The following values are all machine-learning estimates of the named functional's results, rather than calculations or measurements. Some random noise has been added.

Using estimated r2SCAN+rVV10, we find that the relaxed work of separation (cost per unit area of detaching the film, with the impurity on the more favourable face) for an overlayer of Ta(110) on rhombohedral trifluoride-type AlF3(10-10) with 10.8 C atoms per square nanometre at the buried interface (remark: this method failed a lab check: a work of adhesion's change between two substrates) is 1.15 J/m2.
For the segregation energy (energy change on moving the dopant from inside the semiconductor to its most stable interface site) of an interstitial Ag atom placed at the Cr3Ge-on-Ge(111) interface (remark: an idealized interface), estimated r2SCAN yields -2.1 eV.
Note on As on the Si sublattice at the interface of PdGe (MnP type) on Si(001) (remark: an idealized interface): dopant segregation energy with estimated r2SCAN is about -1.11 eV.
What does estimated r2SCAN give for the segregation energy (energy change on moving the dopant from inside the semiconductor to its most stable interface site) of Zn occupying one Si site at an interface site in the Mg/SiGe(001) stack (remark: an idealized interface)? -1.4 eV.
With estimated HSE06, the pairwise binding energy for an extra Pd atom between lattice sites paired with a single Na interstitial at nearest-neighbour distance in GeO2 (P42/mnm) (remark: all defects neutral) is 1.1 eV.
Using estimated HSE06, we find that the attachment energy (one extra neutral interstitial joining a neutral cluster, positive if bound) for Ta at an interstitial site attached to the N3V cluster in silicon is 1.32 eV.
For the separation energy per unit area (after relaxation, impurity kept on the side that minimizes the energy) for Pt(111) deposited over 3.3 H atoms per square nanometre on andalusite-type Al2SiO5(001) (remark: this method failed a lab check: a work of adhesion's change between two substrates), the estimated r2SCAN+rVV10 value is 1.0 J/m2.
The pair binding energy for the product of one Mo atom in an interstitial position falling into an empty Zn lattice site in ZnSe (remark: all defects neutral), according to estimated HSE06, is about 4.56 eV.
Within the estimated r2SCAN+rVV10 approximation, the work of separation after relaxation for the Ti(0001)/rutile-type ZnF2(100) interface after the addition of S at 0.40 monolayer coverage (remark: this method has passed no lab check, and failed one on pairs that react) takes the value about 2.17 J/m².
The neutral-interstitial binding energy for a single vanadium interstitial added to a vacancy decorated with four Ga on adjacent substitutional sites in Si (Fd-3m), according to estimated HSE06, is 2.1 eV.
In the case of B substituting for Si at an interface site in the NiAs2 (relaxed from COD 9012572)/Si(001) stack (remark: an idealized interface), the segregation energy (energy change on moving the dopant from inside the semiconductor to its most stable interface site) from estimated r2SCAN is about -0.5 eV.
The pair binding energy (neutral charge states, negative if unbound) for the Ti-on-Ga substitution directly beside B at a site normally held by Ga in zinc-blende GaP, according to estimated HSE06, is 0.43 eV.
For a system consisting of Tl(0001) in contact with antifluorite-type Na2O(111) across an interface containing O at 0.33 monolayer coverage (remark: not checked against measurements), the estimated r2SCAN interfacial work of separation is about 0.25 J/m².
The predicted relaxed work of separation for a film of NiAl(110) on Ta-ended Ta2B(001) (CuAl2 structure) with B at a coverage of 0.46 ML at the interface (remark: this method has passed no lab check, and failed one on pairs that react), using estimated r2SCAN+rVV10, is 3.3 J/m2.
Note on a complex of a single Al interstitial and an interstitial Au atom at nearest-neighbour separation in bulk 2H-WS2: pair binding strength (energy by which the neutral pair lies below its separate neutral constituents) with estimated HSE06 is 1.0 eV.
Checked the estimated r2SCAN+rVV10 work of separation for the interface between In(101) and YF3(111) (β-YF3 structure) containing an amount of S equivalent to 1.08 ML (remark: this method failed a lab check: a work of adhesion's change between two substrates) and got 0.6 J/m2.
What does estimated r2SCAN give for the segregation energy of the Hf5Si3/SiGe(110) heterointerface hosting the Cu interstitial (remark: an idealized interface)? -1.40 eV.
